Rough figures, taken from calculations and perturbed at random

Task: estimate the approximate HSE06 result for the Al-on-Y substitution directly beside one N atom in place of a host O atom in bixbyite Y2O3.
Answer: binding energy (positive if they attract) (Al_Y(0) + N_O(+3) → Al_Y–N_O(+3)) 2.41 eV